Rough figures, taken from calculations and perturbed at random

wurtzite GaN [P63mc], interstitial F next to interstitial F | approximate HSE06 (remark: the host may rearrange around F_i–F_i(+1); F_i can rearrange into a lower defect) | association energy for EF = Ev + Eg/2 (> 0 is attractive) 1.19 eV
monoclinic HfO2 [P21/c], W on Hf's site | approximate HSE06 | (+1/+2) double donor level above the valence band 3.03 eV